Estimates for ideal, clean interfaces

formula, method, remark, result
P63/mmc TaS2 (0001)/P4/mbm Nb3Si2 (100) stack, surrogate r²SCAN+rVV10, -, interface separation energy 2.24 J/m2
Fm-3m HfN (100)/I4/mmm VNi3 (001) stack, surrogate r²SCAN+rVV10, -, interface separation energy 3.43 J/m2
Sr(001) on Si-ended CoSi(111) (FeSi structure), surrogate r²SCAN+rVV10, "this method has passed no lab check, and failed one on pairs that react", work of interfacial separation per unit area 2.28 J/m2
Pm-3m FeNi3 (110)/Fd-3m C (110) stack, surrogate r²SCAN+rVV10, this method failed a lab check: work of separation, interface separation energy 4.58 J/m2
Pnma Ir3Si4 (100)/P63/mmc Ti (10-10) stack, surrogate r²SCAN+rVV10, -, interface separation energy 4.47 J/m2
I-43d Y2C3 (100)/Fm-3m HfC (100) stack, surrogate r²SCAN+rVV10, -, interface separation energy 1.63 J/m2
C2/c Pd5B2 (201)/Pm-3m TbZn (110) stack, surrogate r²SCAN+rVV10, -, interface separation energy 3.32 J/m2
R-3m MoB2 (10-11)/I41/amd WB (001) stack, surrogate r²SCAN+rVV10, -, interface separation energy 4.62 J/m2
Pnnm Zr2Se (010)/F-43m TmNiSb (110) stack, surrogate r²SCAN+rVV10, this method failed a lab check: work of separation, interface separation energy 2.27 J/m2
Fm-3m SrCl2 (111)/R-3m RbLaSe2 (0001) stack, surrogate r²SCAN+rVV10, -, interface separation energy 0.12 J/m2
Pmmn Cu3Al(100) on Fm-3m ZrB12(111), surrogate r²SCAN+rVV10, -, interface separation energy 4.13 J/m2
P4/nmm BaHCl (001)/P-43m Cu3TaTe4 (100) stack, surrogate r²SCAN+rVV10, -, interface separation energy 0.44 J/m2
Pm-3m CoAl (110)/Cmc21 Bi2GeO5 (100) stack, surrogate r²SCAN+rVV10, this method failed a lab check: work of separation, interface separation energy 1.98 J/m2
Pm-3m ScRh3 (100)/Cmcm NiB (010) stack, surrogate r²SCAN+rVV10, -, interface separation energy 3.89 J/m2
I4/mmm ZrH2(101) on Pm-3m NdB6(111), surrogate r²SCAN+rVV10, -, interface separation energy 1.98 J/m2
R-3m NiBr2 (0001)/Cmce P (010) stack, surrogate r²SCAN+rVV10, -, interface separation energy 0.26 J/m2
Li (110) in contact with TaN (001) (rock salt structure), surrogate r²SCAN+rVV10, "this method has passed no lab check, and failed one on pairs that react", work of interfacial separation per unit area 1.73 J/m2
Pbcn V2C(111) on P4/mmm NbIr(101), surrogate r²SCAN+rVV10, -, interface separation energy 4.35 J/m2
P6222 NbGe2 (10-10)/I4/mcm Mo5Si3 (110) stack, surrogate r²SCAN+rVV10, -, interface separation energy 3.44 J/m2
P-6m2 MoP (10-10)/P63/mmc Hf (10-10) stack, surrogate r²SCAN+rVV10, -, interface separation energy 4.39 J/m2
P4/nmm BaHBr (001)/F-43m BeS (100) stack, surrogate r²SCAN+rVV10, -, interface separation energy 0.25 J/m2
Fm-3m Au (110)/Fm-3m ScSb (100) stack, surrogate r²SCAN+rVV10, -, interface separation energy 1.7 J/m2
P63/mmc NbSe2(0001) on Fm-3m Pb(111), surrogate r²SCAN+rVV10, -, interface separation energy 0.9 J/m2
P6/mmm ThIr5 (10-10)/Fm-3m Ca (100) stack, surrogate r²SCAN+rVV10, -, interface separation energy 3.17 J/m2